compound; space group; system; method; remark; result
amorphous Si0.87Mg0.13O0.994N0.584; -; -; an ML model of a learned potential; -; density 2.64 g/cm³
ZrCd3 electrode on ZrO2; -; -; ML-r2SCAN; a learned potential made the glass; unrelaxed work of separation 1.58 J/m²
InGaP2(001) with a Hf overlayer; -; -; ML-r2SCAN; -; interface energy -1.38 J/m²
melt-quenched amorphous Ti27.9Nb7.3Al1.5O37.4N26; -; -; ML-r2SCAN+rVV10; a learned potential made the glass; formation energy -2.41 eV/atom
c-BN(001) with a Ti4P3 overlayer; -; -; ML-r2SCAN with HSE06 band edges; this method failed a lab check; electron barrier 3.40 eV
C; P63/mmc; dilute Ru solute; ML-r2SCAN+rVV10; -; heat of solution from its element 5.32 eV
amorphous Ca5Se69Te26; -; -; ML-r2SCAN+rVV10; a learned potential made the glass; Young's modulus 15.6 GPa
Sc(OH)3 (scandium hydroxide); No. 176; -; ML-r2SCAN; -; static permittivity 15.0